Estimated by a model fitted to DFT

Calculations on Pm3̄m Ni₃Ge(100) grown on P4̄3m Cu₃VS₄(100) with ML-predicted r2SCAN+rVV10 (remark: this method failed a lab check: work of separation) yield a work of separation of 2.35 J/m².
Calculations on Fm3̄m barium telluride (100) grown on P3̄m1 titanium disulfide (0001) with ML-predicted r2SCAN+rVV10 yield a work of separation of 0.46 J/m².